Rough figures, taken from calculations and perturbed at random

crystal & symmetry & case & method & remark & binding energy (positive if they attract) (Fermi level at mid-gap) [eV] \\
\hline
h-BN & P63/mmc & C on N's site next to a vacancy of N & approximate HSE06 & C_N–v_N(0) has rearranged away from the named sites & 2.05 \\